Estimates only: a machine-learned model predicted what each named method would give, and no value below is a calculation or measurement. Some random noise has been added.

We report the estimated HSE06 pairing energy (isolated neutral defects minus neutral pair, positive if bound) for an extra H atom between lattice sites next to S substituting for Se in WSe2 (P63/mmc) as 0.3 eV.
We consider anatase TiO2 containing an interstitial Sc atom and the Pd_i defect as nearest neighbours, for which the estimated HSE06 binding energy (energy released when two neutral defects form a neutral pair) is about 0.5 eV.
For an interface between TaPd2 and Ge(110) containing the Sc interstitial (remark: an idealized interface), estimated r2SCAN gives the interface segregation energy as -3.1 eV.
What does estimated r2SCAN give for the interface segregation energy (referenced to the dopant inside the semiconductor, negative if the best interface site attracts it) of a single Mg atom replacing Si placed at the Hf5Ge3-on-Si(001) interface (remark: an idealized interface)? -3.0 eV.
In this work, the interface segregation energy for the TiIr/Si(110) heterointerface hosting substitutional N (remark: an idealized interface) at the estimated r2SCAN level is about -2.2 eV.
For the pair binding energy for the Ag interstitial next to a substitutional Ga atom in silicon (remark: all defects neutral), the estimated HSE06 value is 1.52 eV.
In the estimated r2SCAN+rVV10 description of a film of Sr(111) on Al-ended 211 MAX-type V2AlC(0001) with 3.5 atoms of B per square nanometre at the interface (remark: this method has passed no lab check, and failed one on pairs that react), the work of separation after relaxation is 1.8 J/m².
